tetragonal BaMgIr2Si [P4/nmm]
functional: ML-DFT (r2SCAN)
resistivity times mean free path along best axis: 25 ×10⁻¹⁶ Ω m²

tetragonal Zr3V2 [I4/mmm]
functional: ML-DFT (r2SCAN)
resistivity times mean free path along best axis: 14 ×10⁻¹⁶ Ω m²

rhombohedral InCo4Ir2RhO12 [R3]
functional: ML-DFT (r2SCAN)
resistivity times mean free path along best axis: 52 ×10⁻¹⁶ Ω m²

monoclinic Ca8Si2Ga [C2/m]
functional: ML-DFT (r2SCAN)
resistivity times mean free path along best axis: 39 ×10⁻¹⁶ Ω m²

hexagonal Y3Zn2InPtAu2 [P-62m]
functional: ML-DFT (r2SCAN)
resistivity times mean free path along best axis: 9 ×10⁻¹⁶ Ω m²

Y6RuAl2 [Pmm2]
functional: ML-DFT (r2SCAN)
resistivity times mean free path along best axis: 22 ×10⁻¹⁶ Ω m²

YTi15S15 [Cmcm]
functional: ML-DFT (r2SCAN)
resistivity times mean free path along best axis: 20 ×10⁻¹⁶ Ω m²

orthorhombic Ca3Au2Ge3 [Cmcm]
functional: ML-DFT (r2SCAN)
resistivity times mean free path along best axis: 17 ×10⁻¹⁶ Ω m²

K2NbPaTe4 [P2/m]
functional: ML-r2SCAN+rVV10
resistivity times mean free path along best axis: 49 ×10⁻¹⁶ Ω m²

orthorhombic BNiIr [Imm2]
functional: ML-DFT (r2SCAN)
resistivity times mean free path along best axis: 7 ×10⁻¹⁶ Ω m²

hexagonal Ba3ZnSn3 [P63/mcm]
functional: ML-DFT (r2SCAN)
resistivity times mean free path along best axis: 111 ×10⁻¹⁶ Ω m²

orthorhombic Sc5Sr2Sb2 [Cmce]
functional: ML-DFT (r2SCAN)
resistivity times mean free path along best axis: 38 ×10⁻¹⁶ Ω m²

YSc2As3 [P-3m1]
functional: ML-DFT (r2SCAN)
resistivity times mean free path along best axis: 59 ×10⁻¹⁶ Ω m²

tetragonal CuIrZn2 [P4/mmm]
functional: ML-DFT (r2SCAN)
resistivity times mean free path along best axis: 10 ×10⁻¹⁶ Ω m²

rhombohedral ordered SrAl0.5Ga0.5Zn3 [R-3m]
functional: ML-DFT (r2SCAN)
resistivity times mean free path along best axis: 18 ×10⁻¹⁶ Ω m²

rhombohedral Y3BaFe8 [R-3m]
functional: ML-DFT (r2SCAN)
resistivity times mean free path along best axis: 20 ×10⁻¹⁶ Ω m²